Machine-learning estimates (not first-principles results)

We ran ML-r2SCAN+rVV10 on C49-structured HfSi2 (101) covered by Ru (0001) (remark: this method failed a lab check) and found that its work of separation (WoS) is 4.41 J/m².

We ran ML-HSE06 on the (01-12) surface of rhombohedral Zn3N2 (zinc nitride) [No. 167] (from the bulk band edges) and found that its ionization potential is 4.88 eV.

When monoclinic AuCoIn3YLa7 [No. 8] is calculated with ML-r2SCAN, the B_0 is 43.0 GPa.

We ran ML-r2SCAN on the (010) surface of monoclinic SnCs2Se3 [No. 14] and found that its surface formation energy is 0.13 J/m².

We ran ML-HSE06+SOC on the Si0.34375Ge0.65625/Si0.90625Sn0.09375 heterojunction (substrate: Ge(110)) (remark: this method failed a lab check) and found that its VBM of Si0.34375Ge0.65625 relative to Si0.90625Sn0.09375 is 0.22 eV.

We ran ML-r2SCAN on KC2PO4Cl4H6 [Fdd2] and found that its clamped-ion permittivity ε_∞ computed with the r2SCAN functional is 2.35.

We ran ML-r2SCAN with HSE06 band edges on interstitial Cr in VCrBSb2TeO14 [P1] (remark: further charges may be stable) and found that its transition level ε(0/-) measured from the VBM is 2.76 eV.

When a neutral C vacancy in C14H8Cu2N6O [C2/c] (C-rich) is calculated with ML-r2SCAN+rVV10, the defect formation enthalpy ΔH_f is 0.51 eV.